Learned estimates of DFT results for known or invented materials

At the ML-r2SCAN with HSE06 band edges level, Sb substituting for Ge in germanium oxide (#136) (in the growth environment that most promotes this defect) (remark: further charges may be stable) shows a formation energy with Fermi level in mid gap of -0.24 eV.

According to ML-DFT (r2SCAN), La3Nd3O10 (#1) (T/K = 300) has an isotopically pure lattice thermal conductivity of 3.3 W/(m K).

According to ML-DD-RSH-CAM with spin-orbit coupling, ZnIn2SnO6 (Ibca) has a predicted band gap of 3.92 eV.

At the ML-r2SCAN+rVV10 level, the 1L-BiOCl/Ru (11-20) interface shows a unrelaxed work of separation of 0.87 J/m².

At the ML-DFT (r2SCAN) level, the (010) La6Cu5Au surface (#71) shows a surface energy of 0.84 J/m².

According to ML-DFT (r2SCAN), Ta8Sn3PbO24 (P-1) has a bulk modulus of 91 GPa.

According to ML-r2SCAN+rVV10, amorphous Si56Zr20Co20Sn4 oxide (remark: a learned potential made the glass) has a density of 3.39 g/cm³.

According to ML-DFT (r2SCAN), TaB in contact with GaP (100) has an interface energy of 1.75 J/m².

At the ML-r2SCAN+U level, the (210) BaSrWO4 surface (#62) shows a surface energy of 0.88 J/m².

According to ML-HSE06+SOC, ZnTe0.3125S0.6875/Zn0.9375Mg0.0625S0.3125Se0.6875 on a (001) ZnS0.125Se0.875 substrate (remark: this method failed a lab check) has a hole barrier from the first layer into the second of 0.57 eV.

According to an ML model of the study of a defect (r2SCAN, against HSE06's band edges), B at an interstitial site in Hf3Ni4As4 (#121) (remark: further charges may be stable) has a defect's formation energy in mid-gap, under the growth that favours it of 3.52 eV.

According to an ML model of a dielectric-dependent hybrid+SOC, Y0.5Bi0.5ScO3/LaScO3 on SrZr0.25Sn0.75O3(001) (remark: this method failed a lab check) has a hole barrier from the first layer into the second of 0.82 eV.